Machine-learning estimates, not calculations

monoclinic HfO2, complex of an extra, interstitial chromium atom and an oxygen interstitial; estimated HSE06 (remark: shallow levels aren't counted); location of ε(+3/+2) above the valence band edge: 1.19 eV
SiC, Nb_Si-V_Si pair, q = 0, 3C; surrogate r2SCAN; rate-limiting migration barrier: 4.5 eV
alpha-Al2O3 in R-3c, 1NN complex of Lu occupying one Al site with a single O vacancy; estimated HSE06 (remark: shallow levels aren't counted); 0/-1 thermodynamic level below the CBM: 1.22 eV
wurtzite GaN, complex of substitutional As on the N site and Se occupying one N site at nearest-neighbour separation; ML-HSE06; binding energy (positive if they attract) (As_N(+1) + Se_N(+1) → As_N–Se_N(+2)): -0.12 eV